Estimated by a model fitted to DFT

| Crystal | Space group | System | Functional | Remark | Result |
|---|---|---|---|---|---|
| monoclinic hafnium oxide | P2₁/c, no. 14 | pair made of vanadium at an interstitial site and hydrogen at an interstitial site | ML-HSE06 | shallow levels aren't counted | transition level above valence band (+2/+1) 3.41 eV |
| diamond-cubic silicon | Fd-3m, no. 227 | vacancy-mediated fluorine diffusion on the silicon sublattice, q=0 | ML-r2SCAN | - | migration barrier 2.21 eV |
| wurtzite ZnO | P63mc | In on Zn's site next to Mn on Zn's site | ML-predicted HSE06 | - | binding energy (positive if they attract) (Fermi level at mid-gap) 0.1 eV |
| 4H-silicon carbide | P6₃mc, no. 186 | nearest-neighbor Mg_C–Ca_Si pair | ML-HSE06 | shallow levels aren't counted | transition level above valence band (-1/-2) 2.16 eV |
| C | Fd-3m | Ti on C's site next to interstitial H | ML-HSE06 | shallow levels aren't counted | transition level below conduction band (+1/0) 2.84 eV |
| wurtzite aluminum nitride | P6₃mc, no. 186 | Taᵢ diffusion, q=+5 | estimated HSE06 | - | migration barrier 2.24 eV |
| alpha-gallium nitride | - | nearest-neighbor Zr_Ga–As_Ga pair | ML-estimated HSE06 | - | binding energy (positive if they attract) (As_Ga(0) + Zr_Ga(+1) → As_Ga–Zr_Ga(+1)) 0.47 eV |
| beta-silicon nitride | - | nearest-neighbor P_Si–Cd_Si pair | ML-predicted HSE06 | shallow levels aren't counted | transition level above valence band (-3/-5) 5.78 eV |